Please note that all values here are machine-learned estimates of the indicated method's results, not actual calculations or measurements. Some random noise has been added.

In this work, the interfacial work of separation (both surfaces relaxed, impurity retained by the one that binds it more strongly) for silicon carbide (11-20) (4H type) coated with tin(100), with P at 7.5 atoms per nm² at the boundary (remark: this method failed its lab check) at the surrogate r2SCAN+rVV10 level is 0.7 J/m^2.
Our surrogate r²SCAN estimate of the relaxed separation work for the cobalt aluminide (110)/zirconia(-111) (baddeleyite type) interface after the addition of 9.8 atoms of H per square nanometre (remark: not checked against measurements) is 0.6 J/m^2.
Modelling the silver(111)/N-ended ε-Fe2N-type ditantalum nitride (-12-11) interface after the addition of 10.8 O atoms per square nanometre (remark: this method has passed no lab check, and failed one on pairs that react) with surrogate r2SCAN+rVV10, one finds that the relaxed adhesion energy (work per area to split the interface, minimized over which surface keeps the impurity) is 0.6 J/m^2.
We report the surrogate r2SCAN+rVV10 relaxed work of separation (cost per unit area of detaching the film, with the impurity on the more favourable face) for the gold(111)/C40-type tantalum disilicide (11-21) junction incorporating a sheet density of 8.7e14 Cr atoms per cm² (remark: this method has passed no lab check, and failed one on pairs that react) as 3.41 J/m^2.
Surrogate r²SCAN puts the relaxed interfacial work of separation for aluminum(111) on rhombohedral trifluoride-type aluminum fluoride (01-12) with 1.1e15 atoms/cm² of H where the two meet (remark: not checked against measurements) at 0.4 J/m^2.
